Estimates from a network trained on simulations for materials that may not exist

amorphous Si48Al40B12 oxide by ML-r²SCAN with HSE06's shift (remark: a learned potential made the glass; this method failed a lab check) => predicted Tauc band gap 6.58 eV
amorphous Ge49Mg26Al25 oxide by ML-r²SCAN with HSE06's shift (remark: a learned potential made the glass; this method failed a lab check) => predicted Tauc band gap 4.35 eV
amorphous Au79La21 oxide by ML-r²SCAN with HSE06's shift (remark: a learned potential made the glass; this method failed a lab check) => predicted Tauc band gap 3.17 eV
amorphous Al52Si48 oxynitride with 8% N by ML-r²SCAN with HSE06's shift (remark: a learned potential made the glass; this method failed a lab check) => predicted Tauc band gap 5.95 eV
melt-quenched amorphous La41S39Te20 by ML-r²SCAN with HSE06's shift (remark: a learned potential made the glass; this method failed a lab check) => predicted Tauc band gap 2.29 eV
non-crystalline Hf22.8Y15.2O49N13 by ML-r²SCAN with HSE06's shift (remark: a learned potential made the glass; this method failed a lab check) => predicted Tauc band gap 3.87 eV
melt-quenched amorphous 96.4HfO2–3.6Sc2O3 (mol%) by ML-r²SCAN with HSE06's shift (remark: a learned potential made the glass; this method failed a lab check) => predicted Tauc band gap 5.47 eV
amorphous Cu74La26 oxide by ML-r²SCAN with HSE06's shift (remark: a learned potential made the glass; this method failed a lab check) => predicted Tauc band gap 3.52 eV
amorphous Si51Ca49 oxynitride with 19% N by ML-r²SCAN with HSE06's shift (remark: a learned potential made the glass; this method failed a lab check) => predicted Tauc band gap 5.31 eV
melt-quenched amorphous Si0.73Al0.27O1.524N0.228 by ML-r²SCAN with HSE06's shift (remark: a learned potential made the glass; this method failed a lab check) => predicted Tauc band gap 6.11 eV
amorphous Hf60Ba21Zr19 oxide by ML-r²SCAN with HSE06's shift (remark: a learned potential made the glass; this method failed a lab check) => predicted Tauc band gap 5.40 eV
melt-quenched amorphous As4S72Te21Se3 by ML-r²SCAN with HSE06's shift (remark: a learned potential made the glass; this method failed a lab check) => predicted Tauc band gap 1.31 eV
amorphous Si74Ti26 oxide by ML-r²SCAN with HSE06's shift (remark: a learned potential made the glass; this method failed a lab check) => predicted Tauc band gap 4.90 eV
amorphous W73Ta27 oxide by ML-r²SCAN with HSE06's shift (remark: a learned potential made the glass; this method failed a lab check) => predicted Tauc band gap 4.00 eV
amorphous Al53Zr47 oxynitride with 17% N by ML-r²SCAN with HSE06's shift (remark: a learned potential made the glass; this method failed a lab check) => predicted Tauc band gap 4.13 eV
melt-quenched amorphous Si0.7Y0.3O1.147N0.469 by ML-r²SCAN with HSE06's shift (remark: a learned potential made the glass; this method failed a lab check) => predicted Tauc band gap 5.01 eV
melt-quenched amorphous As30Ge10Se60 by ML-r²SCAN with HSE06's shift (remark: a learned potential made the glass; this method failed a lab check) => predicted Tauc band gap 1.65 eV
amorphous Ta44Si36Hf20 oxide by ML-r²SCAN with HSE06's shift (remark: a learned potential made the glass; this method failed a lab check) => predicted Tauc band gap 5.05 eV
melt-quenched amorphous Zr0.66Hf0.18Lu0.16O0.768N0.768 by ML-r²SCAN with HSE06's shift (remark: a learned potential made the glass; this method failed a lab check) => predicted Tauc band gap 3.04 eV
melt-quenched amorphous 59Y2O3–14La2O3–14B2O3–13P2O5 (mol%) by ML-r²SCAN with HSE06's shift (remark: a learned potential made the glass; this method failed a lab check) => predicted Tauc band gap 5.80 eV
melt-quenched amorphous 36.7Ta2O5–30.2TiO2–25.9GeO2–7.2Nb2O5 (mol%) by ML-r²SCAN with HSE06's shift (remark: a learned potential made the glass; this method failed a lab check) => predicted Tauc band gap 4.41 eV
amorphous La67Si22Zr11 oxynitride with 31% N by ML-r²SCAN with HSE06's shift (remark: a learned potential made the glass; this method failed a lab check) => predicted Tauc band gap 3.50 eV
melt-quenched amorphous Si5Te89S6 by ML-r²SCAN with HSE06's shift (remark: a learned potential made the glass; this method failed a lab check) => predicted Tauc band gap 0.53 eV
melt-quenched amorphous Hf0.86Al0.14O1.476N0.302 by ML-r²SCAN with HSE06's shift (remark: a learned potential made the glass; this method failed a lab check) => predicted Tauc band gap 4.13 eV
melt-quenched amorphous Si24Sb13Se63 by ML-r²SCAN with HSE06's shift (remark: a learned potential made the glass; this method failed a lab check) => predicted Tauc band gap 2.00 eV
melt-quenched amorphous S56Te44 by ML-r²SCAN with HSE06's shift (remark: a learned potential made the glass; this method failed a lab check) => predicted Tauc band gap 0.79 eV
amorphous Nb62Sb29Ti9 oxide by ML-r²SCAN with HSE06's shift (remark: a learned potential made the glass; this method failed a lab check) => predicted Tauc band gap 4.05 eV
melt-quenched amorphous Hf0.75Sc0.25O0.75N0.75 by ML-r²SCAN with HSE06's shift (remark: a learned potential made the glass; this method failed a lab check) => predicted Tauc band gap 3.21 eV
melt-quenched amorphous Ge22Si16Te49Se13 by ML-r²SCAN with HSE06's shift (remark: a learned potential made the glass; this method failed a lab check) => predicted Tauc band gap 0.84 eV
melt-quenched amorphous 57SiO2–26.6B2O3–16.5ZrO2 (mol%) by ML-r²SCAN with HSE06's shift (remark: a learned potential made the glass; this method failed a lab check) => predicted Tauc band gap 6.14 eV
melt-quenched amorphous B28Si14Te58 by ML-r²SCAN with HSE06's shift (remark: a learned potential made the glass; this method failed a lab check) => predicted Tauc band gap 1.18 eV
amorphous Si57Mg34B9 oxynitride with 9% N by ML-r²SCAN with HSE06's shift (remark: a learned potential made the glass; this method failed a lab check) => predicted Tauc band gap 5.96 eV